- CsBi2CuS4(130) surface [Cmc21, no. 36], from the bulk band edges: ML-HSE06 hybrid DFT E_vac − E_VBM 4.68 eV
- HfSnO4 [P21/c], (010) surface, from the bulk band edges: ML-HSE06 hybrid DFT E_vac − E_VBM 8.80 eV
- BaCaH4(100) surface [Cmcm, no. 63], from the bulk band edges: ML-r2SCAN meta-GGA E_vac − E_VBM 4.10 eV
- Sr4Hf3O10(001) surface [I4/mmm, no. 139], from the bulk band edges: ML-r2SCAN meta-GGA E_vac − E_VBM 4.61 eV
- Na2Ti2O7(100) surface [Cmc21, no. 36], from the bulk band edges: ML-r2SCAN meta-GGA E_vac − E_VBM 5.41 eV
- Y2ScCrS6(111) surface [P21/c, no. 14], from the bulk band edges: ML-r2SCAN meta-GGA E_vac − E_VBM 6.23 eV
- KAg2FeV2O8 [P-3], (0001) surface, from the bulk band edges: ML-HSE06 hybrid DFT E_vac − E_VBM 6.15 eV
- CaAsO3(10-1) surface [P-1, no. 2], from the bulk band edges: ML-HSE06 hybrid DFT E_vac − E_VBM 6.80 eV
- Ba2Nb2O7 [Cmc21], (130) surface, from the bulk band edges: ML-r2SCAN meta-GGA E_vac − E_VBM 5.73 eV
- AgFe(SeO4)2 [C2/m], (10-1) surface, from the bulk band edges: ML-r2SCAN+U E_vac − E_VBM 7.64 eV
- Rb2Mg(Zn2P2O7)2·2H2O(001) surface [P-1, no. 2], from the bulk band edges: ML-r2SCAN+U E_vac − E_VBM 6.29 eV
- TlLa(SO4)2(100) surface [P21/c, no. 14], from the bulk band edges: ML-r2SCAN meta-GGA E_vac − E_VBM 7.38 eV
- SiSeS [C2/m], (001) surface, from the bulk band edges: ML-r2SCAN+rVV10 E_vac − E_VBM 6.02 eV
- Ag2MgSiSe4(110) surface [Pmn21, no. 31], from the bulk band edges: ML-HSE06 hybrid DFT E_vac − E_VBM 5.87 eV
- SrSe2F10(100) surface [C2/c, no. 15], from the bulk band edges: ML-r2SCAN+rVV10 E_vac − E_VBM 8.32 eV
- Bi2SnS4(0001) surface [R-3m, no. 166], from the bulk band edges: ML-HSE06 hybrid DFT E_vac − E_VBM 6.18 eV